In place of calculations or measurements, all entries below give a machine-learned model's estimate of what the named method would yield. Some random noise has been added.

The ML-HSE result for the binding energy (positive if they attract) (between neutral defects) of Be on Ge's site next to interstitial W in diamond-cubic Ge (Fd-3m) is 1.9 eV.
Within ML-r²SCAN, the bulk-to-interface segregation energy for Bi at a site normally held by Si at the interface of Si (001) with an overlayer of BaGe (remark: an idealized interface) comes to -1.5 eV.
The ML-HSE result for the binding energy (positive if they attract) (between neutral defects) of a lithium atom occupying a magnesium lattice site next to a sodium atom occupying a magnesium lattice site in MgO is 0.2 eV.
With ML-HSE, the complex binding energy (energy cost of separating the pair) for neutral pair from neutral constituents for Hf on Si's site next to interstitial Cl in diamond cubic Si (Fd-3m) is 2.4 eV.
We consider one Co atom in an interstitial position at the interface that Si (001) forms with Er (hcp) (remark: an idealized interface), for which the ML-r²SCAN segregation energy (final minus initial energy as the dopant leaves the semiconductor interior for the best interface site) is -2.5 eV.
Method: ML-HSE; property: binding energy (positive if they attract) (between neutral defects); structure: a complex of Ag at a substitutional site and Na at a substitutional site in Si; value: 1.49 eV.
For the F interstitial bound to the vacancy-dopant cluster BiV in Si, the attachment energy (one extra neutral interstitial joining a neutral cluster, positive if bound) at the ML-HSE level of theory is 2.0 eV.
Q: What is the ML-r²SCAN+rVV10 work of separation after relaxation for Pt (111) in contact with VN (001) across an interface containing 9.8 atoms of O per square nanometre (remark: this method has passed no lab check, and failed one on pairs that react)? A: 0.3 J/m^2.
